Formula; Space group; System; Theory; Remark; Transition level above valence band (0/-1) [eV]
NaLi3SiO4; I41/a; P on Si's site; ML-HSE; further charges may be stable; 5.6
CdGeP2; I-42d; Si substitutional on P (Si_P); ML-r2SCAN with HSE06 band edges; further charges may be stable; 0.4
Ag2CdGeTeSe3; Cm; N substitutional on Te (N_Te); ML-r2SCAN+rVV10 with HSE06 band edges; further charges may be stable; 0.0
SiO2; C2/c; N substitutional on O (N_O); ML-HSE; further charges may be stable; 3.6
Ba4Hf3O10; I4/mmm; Nb substitutional on Hf (Nb_Hf); ML-r2SCAN with HSE06 band edges; further charges may be stable; 4.5
Sr4Y2PdO9; P-1; native O interstitial (O_i); ML-r2SCAN with HSE06 band edges; further charges may be stable; 1.9
Ca2Mg2GeSi; P4mm; H in an interstitial position (H_i); ML-r2SCAN with HSE06 band edges; further charges may be stable; 0.2
ZnSiAsP; Cc; P vacancy defect (Vac_P); ML-DD-RSH-CAM; further charges may be stable; 1.0
Ca4SiN4; P2_1/c; Li substitutional on Ca (Li_Ca); ML-HSE; further charges may be stable; 0.6
CaAlCl4; P-42c; interstitial H; ML-HSE; further charges may be stable; 2.1
InN; P6_3mc; C substitutional on N (C_N); ML-HSE; further charges may be stable; 0.6
AgMg2BiSe4; I-42m; Mg vacancy; ML-r2SCAN with HSE06 band edges; further charges may be stable; 0.5
CuAlHfS4; Imma; S vacancy defect (Vac_S); ML-r2SCAN+rVV10 with HSE06 band edges; further charges may be stable; 1.4
BaAl(BO3)F2; P-62c; Ti substitutional on Al (Ti_Al); ML-HSE; further charges may be stable; 6.6
Na2HgO2; I4/mmm; Y substitutional on O (Y_O); ML-HSE; further charges may be stable; 2.6
GeS2; P4_2/nmc; Yb substitutional on Ge (Yb_Ge); ML-r2SCAN+rVV10 with HSE06 band edges; further charges may be stable; 0.7
RbKS; Pnma; P substitutional on S (P_S); ML-r2SCAN+rVV10 with HSE06 band edges; further charges may be stable; 2.1
Li6NBr3; Ibca; Li vacancy; ML-r2SCAN with HSE06 band edges; further charges may be stable; 1.8
BeZnTe2; P-4m2; Sb substitutional on Te (Sb_Te); ML-r2SCAN with HSE06 band edges; further charges may be stable; 0.4
double perovskite Sr2InNbO6; P2_1/c; Ti substitutional on Nb (Ti_Nb); ML-r2SCAN with HSE06 band edges; further charges may be stable; 1.1
Nb3SBr7; P3m1; H in an interstitial position (H_i); ML-HSE; further charges may be stable; 1.4
TiSiO4; C2; Cr on Ti's site; ML-HSE; further charges may be stable; 4.0
SrIn2Se4; Fddd; Li substitutional on Sr (Li_Sr); ML-DD-RSH-CAM; further charges may be stable; 0.5
K2HfSi2O7; P-1; Hf-on-Si antisite defect (Hf_Si); ML-r2SCAN with HSE06 band edges; further charges may be stable; 6.4